# Approximate values from a learned model (not calculations)

[ML-DFT (r2SCAN)] Be2Al5B8Os6 (space group Cmmm): average linear thermal expansion coefficient at 300 K = 6.0 10⁻⁶/K
[ML-DFT (r2SCAN)] hafnium monoxide (HfO) (space group P-6m2): average linear thermal expansion coefficient at 300 K = 6.5 10⁻⁶/K
[ML-r²SCAN, quasi-harmonic to first order] BaO (space group P6122): r²SCAN orientation-averaged coefficient of linear thermal expansion at 300 K = 14.1 10⁻⁶/K
[ML-r²SCAN+rVV10, quasi-harmonic to first order] Li2InGaS4 (space group I-4): r²SCAN orientation-averaged coefficient of linear thermal expansion at 300 K = 9.5 10⁻⁶/K
[ML-DFT (r2SCAN)] EuPd2Al (space group Pnma): average linear thermal expansion coefficient at 300 K = 13.1 10⁻⁶/K
[ML-r²SCAN, quasi-harmonic to first order] Ca2HfTaAs4 (space group P2/m): r²SCAN orientation-averaged coefficient of linear thermal expansion at 300 K = 11.9 10⁻⁶/K
[ML-DFT (r2SCAN)] Hf4Cu2Ge3O16 (space group Pmc21): average linear thermal expansion coefficient at 300 K = 3.7 10⁻⁶/K
[ML-DFT (r2SCAN)] C14H8N2O2 (space group P21/c): average linear thermal expansion coefficient at 300 K = 18.4 10⁻⁶/K
[ML-r²SCAN, quasi-harmonic to first order] YNi9In2 (space group P4/mbm): r²SCAN orientation-averaged coefficient of linear thermal expansion at 300 K = 12.3 10⁻⁶/K
[ML-r²SCAN, quasi-harmonic to first order] CaAlSi (space group Pnnn): r²SCAN orientation-averaged coefficient of linear thermal expansion at 300 K = 14.0 10⁻⁶/K
[ML-r²SCAN, quasi-harmonic to first order] ZrNiN2 (space group P4/nmm): r²SCAN orientation-averaged coefficient of linear thermal expansion at 300 K = 8.3 10⁻⁶/K
[ML-r²SCAN, quasi-harmonic to first order] CaTiGe6N10 (space group P63/mmc): r²SCAN orientation-averaged coefficient of linear thermal expansion at 300 K = 4.0 10⁻⁶/K